Surrogate-model predictions

1. Fm3̄m Rh (111) deposited on F4̄3m BAs (111)A: surrogate r2SCAN+rVV10 (remark: this method failed a lab check: work of separation) work of separation per unit area 3.8 J/m^2